Machine-learning estimates, not calculations

4H-SiC, Al on C's site next to Te on C's site | ML-predicted HSE06 (remark: shallow levels aren't counted) | (+2/+1) level measured from the valence band maximum: 0.81 eV
bulk hexagonal BN, one P atom in place of a host B atom and the F_N substitutional defect side by side | ML-HSE06 (remark: shallow levels aren't counted) | transition level above valence band (+4/+2): 0.18 eV
cubic Y2O3 (Ia-3), first-neighbour pair formed by substitutional Fe on the Y site and Cl occupying one O site | ML-estimated HSE06 (remark: shallow levels aren't counted) | position of the +4/+3 level above the VBM: 0.05 eV
wurtzite GaN (P63mc), interstitial Li next to the Ga_i defect | ML-HSE06 (remark: shallow levels aren't counted) | thermodynamic +4/+2 level above the valence band: 1.54 eV
α-Al2O3, substitutional Zn on the Al site and Sb on the Al sublattice on neighbouring sites | ML-HSE06 (remark: shallow levels aren't counted) | (+1/-1) level measured from the valence band maximum: 5.06 eV
zinc-blende GaP, nearest-neighbor pair of Li at a Ga site and Li substituting for Ga | estimated HSE06 (remark: shallow levels aren't counted) | -1/-2 level, VBM-referenced: 0.72 eV
diamond cubic Si (Fd-3m), Bi occupying one Si site immediately neighbouring interstitial Cl | surrogate HSE06 (remark: shallow levels aren't counted) | +2/0 ionization level above the VBM: 0.61 eV
zinc-blende Si₀.₅Ge₀.₅, complex of a substitutional vanadium impurity at the silicon site and a silicon vacancy defect, ordered arrangement of the alloy atoms | ML-predicted HSE06 (remark: shallow levels aren't counted) | transition level above valence band (-1/-2): 0.81 eV
bulk 2H-WSe2, Zn on W's site next to interstitial H | ML-estimated HSE06 (remark: shallow levels aren't counted) | 0/-1 thermodynamic level (from VBM): 0.22 eV
wurtzite ZnO (P63mc), S atom occupying an O site beside As replacing an O atom | surrogate HSE06 (remark: shallow levels aren't counted) | thermodynamic charge transition level (+3/+2) from the valence band: 0.28 eV
tetragonal SrTiO3 (I4/mcm), Ga_Sr-Si_Ti pair | ML-estimated HSE06 (remark: shallow levels aren't counted) | transition level above valence band (+1/-1): 3.2 eV
polar orthorhombic HfO2, complex of boron on the hafnium site and lutetium in place of one hafnium atom | ML-predicted HSE06 (remark: shallow levels aren't counted) | transition level above valence band (-2/-3): 5.54 eV
hexagonal GeO2, P-on-Ge substitution next to substitutional Mo on the Ge site | surrogate HSE06 (remark: shallow levels aren't counted) | ε(+1/-1) above the valence band maximum: 5.07 eV
zinc-blende AlAs (F-43m), Mo at a site normally held by Al and the As vacancy on neighbouring sites | ML-HSE06 (remark: shallow levels aren't counted) | transition level above valence band (+1/0): 0.8 eV
wurtzite BeO, substitutional C on the Be site with In on the Be sublattice as its nearest neighbour | ML-predicted HSE06 (remark: shallow levels aren't counted) | ε(-1/-3) − E_V: 7.65 eV
Hf0.5Zr0.5O2 in hafnia's polar orthorhombic form, with Hf and Zr in alternate (001) planes, calcium at a zirconium site next to interstitial hafnium | ML-predicted HSE06 (remark: shallow levels aren't counted) | energy of the -3/-4 transition above the valence band top: 5.47 eV
orthorhombic Si2N2O, F_N-Sr_Si complex | ML-HSE06 (remark: shallow levels aren't counted) | transition level above valence band (+1/0): 1.54 eV
β-Si3N4 (P63/m), Ge on Si's site next to Mn on Si's site | ML-predicted HSE06 (remark: shallow levels aren't counted) | (-1/-2) level measured from the valence band maximum: 3.34 eV
hexagonal La2O3, As on La's site next to Mn on La's site | ML-predicted HSE06 (remark: shallow levels aren't counted) | ε(-4/-6) above the valence band maximum: 4.75 eV
α-quartz SiO2, nearest-neighbor pair of Mg on the Si site and substitutional Li on the Si sublattice | surrogate HSE06 (remark: shallow levels aren't counted) | transition level above valence band (-3/-4): 5.01 eV
HfSiO4 (I41/amd), W on Hf's site next to a vacancy of Hf | ML-estimated HSE06 (remark: shallow levels aren't counted) | +3/+2 ionization level above the VBM: 0.11 eV
ceria (CeO2) (Fm-3m), magnesium substituting for cerium paired with a Na_i interstitial | estimated HSE06 (remark: shallow levels aren't counted) | energy of the +1/-1 transition above the valence band top: 1 eV
rhombohedral LaAlO3, nearest-neighbour pair of Be substituting for Al and Ti occupying one La site | surrogate HSE06 (remark: shallow levels aren't counted) | 0/-1 ionization level above the VBM: 3.4 eV
zinc-blende GaAs (F-43m), Ta_Ga-Y_Ga complex | surrogate HSE06 (remark: shallow levels aren't counted) | thermodynamic charge transition level (+1/0) from the valence band: 0.94 eV